# Learned estimates of DFT results (not first-principles results)

Na2RaP4O12 (P4/nbm) (at 300 K) was studied in ML-r2SCAN, where its median lifetime (heat carriers) equals 3.7 ps.
Ca2InAlTe5 (Cmc21) (at 300 K) was studied in ML-r²SCAN+rVV10, where its median lifetime (heat carriers) equals 4 ps.
Within ML-r2SCAN, Ba4CoGeIrO9 (Fm-3m) (at 300 K) is found to have a median lifetime (heat carriers) of 7 ps.
GeTe4Tm2 (P4122) (at 300 K) was studied in ML-r²SCAN+rVV10, where its median lifetime (heat carriers) equals 16 ps.
Within ML-r²SCAN+rVV10, Br12Cs30I8O5 (R-3c) (at 300 K) is found to have a median lifetime (heat carriers) of 7 ps.
Within ML-r2SCAN, Sr4MgGa2CoO6F6 (Cmce) (at 300 K) is found to have a median lifetime (heat carriers) of 4.1 ps.
In2GeTe4 (Pnma) (at 300 K) was studied in ML-r2SCAN, where its median lifetime (heat carriers) equals 12 ps.
Within ML-r2SCAN, In4Sn3Se12 (P1) (at 300 K) is found to have a median lifetime (heat carriers) of 19 ps.
Within ML-r2SCAN, BKLi2N2 (I4/mmm) (at 300 K) is found to have a median lifetime (heat carriers) of 1.8 ps.
CFe3IrKO9 (C2/c) (at 300 K) was studied in ML-r²SCAN+U, where its median lifetime (heat carriers) equals 6 ps.
ClMgNd2O5Y (P21/c) (at 300 K) was studied in ML-r2SCAN, where its median lifetime (heat carriers) equals 7 ps.
Within ML-r2SCAN, CrO8Pa2 (C2/c) (at 300 K) is found to have a median lifetime (heat carriers) of 5 ps.
BaGaO4Y (P212121) (at 300 K) was studied in ML-r2SCAN, where its median lifetime (heat carriers) equals 10 ps.
Within ML-r2SCAN, BeCd3O4 (Pmn21) (at 300 K) is found to have a median lifetime (heat carriers) of 16 ps.
Within ML-r²SCAN+U, Mg2TeO3 (C2/c) (at 300 K) is found to have a median lifetime (heat carriers) of 16 ps.
Cu2La2O5 (C2/m) (at 300 K) was studied in ML-r2SCAN, where its median lifetime (heat carriers) equals 9 ps.